Estimates, from a fitted model

Columns: ML-estimated formation enthalpy [eV/atom]; ML-estimated Debye temperature θ_D [K]; ML-estimated bulk modulus [gigapascals]; ML-estimated maximum zone-centre phonon frequency [cm-1]
RbGd3I9Br: -1.67 114 16 167
ZnPt0.02Ni0.98: -0.29 389 150 247
Zn4Ge5: 0.01 296 69 241
Hf2Mg: -0.03 265 80 229
CoNiSe2: -0.37 277 90 278
Ag2Sb: 0.01 186 73 147
RbAg3O2: -0.52 152 30 518
Mo3Pb: 0.20 351 210 245
Bi2O1.44Te1.56: -0.70 167 58 366
Pbca BaOs2: 0.18 154 100 257
MgFe2: 0.02 409 100 329
Ho2Se3: -2.10 228 60 205
NdV2H9O11: -1.75 369 45 2776
In3RuBr12: -0.86 125 12 267
TmP: -1.74 345 100 238
K3NaTeO5: -1.76 365 55 642